All values below are estimates from a machine-learned model of what the named method would give, not calculations or measurements. Some random noise has been added.

Surrogate HSE06 predicts the binding energy of the complex (> 0 is attractive) for neutral pair from neutral constituents for B on Ge's site next to interstitial Ru in zinc-blende SiGe (F-43m, an ordered alloy) to be 0.8 eV.
Estimated sequential binding energy (energy with which the preformed neutral cluster holds one further neutral interstitial) for the Cl interstitial attached to a monovacancy with four Se substituted in its first shell in Si (surrogate HSE06): 1.4 eV.
According to surrogate HSE06, the interstitial trapping energy for interstitial Au added to a vacancy decorated with two Bi on adjacent substitutional sites in Si (remark: all defects neutral) equals 3.7 eV.
[surrogate HSE06] The complex binding energy (neutral defects, positive means attraction) for substitutional Mo neighboring substitutional Mn in Si-I is 2.0 eV.
The surrogate HSE06 prediction for the interstitial-to-cluster binding energy of Ge containing an extra Na atom between lattice sites attached to a vacancy whose nearest neighbours include three Al (remark: all defects neutral) is 0.70 eV.
Surrogate HSE06 interstitial trapping energy (energy before capture minus energy after, neutral charge states throughout) for a dopant-vacancy complex of composition In4V in α-Ge after capturing the Ni_i defect: 1.12 eV.
Density functional theory with surrogate HSE06 puts the neutral-interstitial binding energy for the defect in silicon made by adding Hf at an interstitial site to a cluster of four N substituted next to a vacancy at 1.2 eV.
With surrogate HSE06, the total binding energy for the TeZnV cluster in germanium (remark: all defects neutral) is 3.74 eV.
In this work, the total binding energy (energy released on assembling the neutral cluster from isolated neutral defects) for a cluster of three Mg and one B substituted next to a vacancy in diamond-cubic germanium at the surrogate HSE06 level is 2.82 eV.
The surrogate HSE06 prediction for the binding energy of the complex (neutral pair from neutral constituents, positive means attraction) of the Cu$_\text{i}$–Ba$_\text{Si}$ complex in zinc blende Si$_{0.5}$Ge$_{0.5}$ (ordered alloy structure) is about 2.27 eV.
